Properties predicted by machine learning for known or invented materials (not calculations)

| Crystal | Space group | Functional | Interband imaginary permittivity ε″ at 5 eV |
|---|---|---|---|
| tetragonal NpIr₂Si₂ | I4/mmm | ML-r²SCAN | 9.6 |
| hexagonal EuGaCu | P6₃/mmc | ML-r²SCAN | 6.03 |
| tetragonal YPdGa₂Al | I4̄m2 | ML-r²SCAN | 9.1 |
| HfSc3In3Cu7Pd5 | P4/mmm | ML-r²SCAN | 8.6 |
| hexagonal Zr₅TiN₆ | P6₃/mcm | ML-r²SCAN | 5.04 |
| orthorhombic Rh₅PtGa₆ | Immm | ML-r²SCAN | 5.89 |
| rhombohedral Bi₄PdTe₃ | R3m | ML-r²SCAN | 3.81 |
| tetragonal Zr₂Sb | I4/mmm | ML-r²SCAN | 10.2 |
| tetragonal BaNa₂PdGa | I4mm | ML-r²SCAN | 2.52 |
| tetragonal Pd₅Ru₄Cu | P4/mmm | ML-r²SCAN | 4.91 |
| rhombohedral ordered Ho₂Mg₀.₅Zn₀.₅Ag | R3̄m | ML-r²SCAN | 5.09 |
| ZnCoAg6F12 | C2/m | ML-r²SCAN | 1.17 |
| tetragonal MnIrPO | P4/mmm | ML-r²SCAN | 6.30 |
| hexagonal Au₃IrGa₃Sn₂ | P6̄2m | ML-r²SCAN | 6.33 |
| trigonal Ca₂NiIr₃In₂ | P3m1 | ML-r²SCAN | 5.17 |
| SrRhSb | Pmm2 | ML-r²SCAN | 5.68 |
| Y4PdAu2 | C2/m | ML-r²SCAN | 6.31 |
| tetragonal Sr₂Cr₃Ga₇C₄ | I4/mmm | ML-r²SCAN | 8.6 |
| Ca2ZrIr4Sn3 | P-4m2 | ML-r²SCAN | 7.86 |
| tetragonal Ta₈Al₃ZnSi₁₆Ag₂ | P4/mmm | ML-r²SCAN | 16.6 |
| Sr2Pt4AuGe3 | P-4m2 | ML-r²SCAN | 5.84 |
| rhombohedral CrCo₅Mo₂Pd₈Au₂ | R3m | ML-r²SCAN | 6.15 |
| LaSc6BiIrPd6 | P4/mmm | ML-r²SCAN | 11.4 |
| orthorhombic Ca₃Pt₄Si₄ | Immm | ML-r²SCAN | 6.02 |
| Ba4ZnIn10Pt | P21/m | ML-r²SCAN | 4.13 |
| monoclinic Sr₆NiN | C2/m | ML-r²SCAN+rVV10 | 1.75 |
| IrPdSn4 | P4/mmm | ML-r²SCAN | 9.1 |
| cubic MnRhPdAl | F4̄3m | ML-r²SCAN | 7.28 |
| tetragonal Pr₄SiSb | P4/mmm | ML-r²SCAN | 7.96 |
| orthorhombic Zr₂ClN | Cmcm | ML-r²SCAN | 4.44 |
| orthorhombic Er₂AgZn₅ | Cmcm | ML-r²SCAN | 6.76 |
| HoSbIr10Rh15 | P-43m | ML-r²SCAN | 6.40 |